In place of calculations or measurements, all entries below give a machine-learned model's estimate of what the named method would yield. Some random noise has been added.

Estimated pairwise binding energy for substitutional Mo and Mo substituting for Ge on neighbouring sites in Ge (remark: all defects neutral) (surrogate HSE06): 1.4 eV.
Entry for the Ni_i defect at an interface site in the Rh2Si/Si(111) stack (remark: an idealized interface): surrogate r2SCAN segregation energy = -2.4 eV.
For the MgP3V cluster in germanium, the full dissociation energy (cost of separating the cluster into a vacancy and individual dopants, all neutral) at the surrogate HSE06 level of theory is 6.2 eV.
Note on Ge with the V_Ge defect sitting right next to the Cr interstitial (remark: all defects neutral): binding energy with surrogate HSE06 is about 3.15 eV.
With exchange and correlation described by surrogate r2SCAN+rVV10, the separation energy per unit area (after relaxation, impurity kept on the side that minimizes the energy) for the In(101)/rock salt-type LiF(110) junction incorporating an amount of H equivalent to 0.57 ML (remark: this method failed a lab check: a work of adhesion's change between two substrates) is 0.4 J/m².
Surrogate HSE06 predicts the binding energy for rutile GeO2 with the Ta_Ge substitutional defect sitting right next to a single W interstitial (remark: all defects neutral) to be 0.0 eV.
In surrogate HSE06, the pair binding strength (energy by which the neutral pair lies below its separate neutral constituents) associated with a single Mg atom replacing Si in the first coordination shell of one Sc atom in place of a host Ge atom in SiGe (F-43m) is 1.8 eV.
Surrogate r2SCAN+rVV10 puts the work of separation (relaxed, with the impurity staying on whichever surface gives the lower energy) for a film of Os(0001) on wurtzite-type BeO(11-20) with O at a coverage of 0.83 ML at the interface (remark: this method failed a lab check: a work of adhesion's change between two substrates) at about 0.51 J/m2.
The short answer is that the surrogate HSE06 total binding energy (fully separated minus clustered, neutral charge states throughout) for a monovacancy with three Sn and one Si substituted in its first shell in germanium is 2.1 eV.
Surrogate r2SCAN+rVV10 impurity-modified work of separation for Ti-ended TiB2(0001) (aluminium diboride structure) coated with Sr(001), with Al at a dose of 6.3e14 cm^-2 at the boundary (remark: this method has passed no lab check, and failed one on pairs that react): 1.8 J/m².
For reference, the surrogate HSE06 total vacancy-dopant binding energy for the vacancy-dopant cluster Sb2TeV in Si (Fd-3m) (remark: all defects neutral) is 5.9 eV.
Surrogate HSE06 | the nearest-neighbour configuration of an extra Au atom between lattice sites and an extra Na atom between lattice sites in zinc-blende GaAs | neutral-pair binding energy | 1.5 eV
The surrogate r2SCAN value of the segregation energy per dopant atom for interstitial vanadium at the plane of contact between Nb3Ga2 (relaxed from COD 1523839) and Si(110) (remark: an idealized interface) is -2.7 eV.
Surrogate r2SCAN | a layer of Ag(111) on a substrate of LaAlO3(10-14) (rhombohedral perovskite structure) with O at 11.1 atoms per nm² sandwiched between them (remark: not checked against measurements) | work of adhesion (energy per area to part the interface into relaxed surfaces, leaving the impurity where the energy is lower) | 1.2 J/m²
Surrogate r2SCAN+rVV10 puts the relaxed separation work (lower of the values for leaving the impurity on the film or on the substrate) for the Pb(001)/NiSi(111) (MnP structure) interface with 14.1 atoms of B per square nanometre (remark: this method has passed no lab check, and failed one on pairs that react) at 0.8 J/m².
Checked the surrogate HSE06 pair binding energy for substitutional Ta on the Si site in the first coordination shell of the Cr_Si substitutional defect in SiGe, ordered as zinc blende (the real alloy is random) (remark: all defects neutral) and got 1.52 eV.
Estimated interface segregation energy (lowest-energy interface site minus semiconductor bulk site) for a single Zn interstitial sitting between the YIn3 film and the Si(001) surface (remark: an idealized interface) (surrogate r2SCAN): -1.8 eV.
